{"compound": "tetragonal Pd5InP", "space_group": "#123", "method": "ML-r2SCAN", "real part of the dielectric function at 633 nm": -6.9}
{"compound": "NaCl-type NpTe", "method": "ML-r2SCAN+rVV10", "real part of the dielectric function at 633 nm": 0.2}